Q: What does ML-r2SCAN give for the (101) surface of Er3CaN (Pnma)?
A: The γ_surf is 0.9 J/m2.

Q: What does ML-r2SCAN give for the (0001) face of Os3 W1 Y1 Zr1 (P312)?
A: The γ_surf is 2.3 J/m2.